## Ba2 Ca2 Ge5 Mg3 Sr3 (#187)
ML-DFT (r2SCAN) results
reflection dip wavelength λ_dip: 470 nm

## B1 Be2 Sc6 (#225)
ML-DFT (r2SCAN) results
reflection dip wavelength λ_dip: 471 nm

## N4 Sc3 Ta1 (#65)
ML-DFT (r2SCAN) results
reflection dip wavelength λ_dip: 484 nm

## Ir1 Ni1 P2 Sr1 (#119)
ML-DFT (r2SCAN) results
reflection dip wavelength λ_dip: 481 nm